# Predictions of a model fitted to DFT for real and hypothetical materials

With ML-r2SCAN+rVV10, we obtain for the Te(10-10) (P3_121)/Sr2TiO4(001) (I4/mmm) interface a shortest distance across of 2.14 Å.
With ML-r2SCAN meta-GGA, we obtain for RbCu2Sb2 (C2/m) a reflectance (650 nm) of 39.2 %.
Calculations on Cr4Ni2RhSe3 (Cmcm, #63) with ML-r2SCAN meta-GGA yield an interband ε2 (1.25 eV) of 20.4.
Calculations on Ba6NaSb3SeO13 (Cmcm) with ML-r2SCAN+rVV10 shifted to the HSE06 gap yield a birefringence at long wavelengths of 0.032.